Machine-learning estimates, not calculations

film of Pt2Ge3 (100) on praseodymium oxytelluride (101) by surrogate r2SCAN+rVV10 (remark: this method failed a lab check: work of separation) => W_sep 1.21 J m-2
film of iridium (111) on LaZn (100) by surrogate r2SCAN+rVV10 => W_sep 4.12 J m-2
film of Co2MnSi (111) on yttrium tantalate (010) by surrogate r2SCAN+rVV10 (remark: this method failed a lab check: work of separation) => W_sep 1.44 J m-2
film of Pd3Sn (111) on CsS (010) by surrogate r2SCAN+rVV10 (remark: this method failed a lab check: work of separation) => W_sep 0.83 J m-2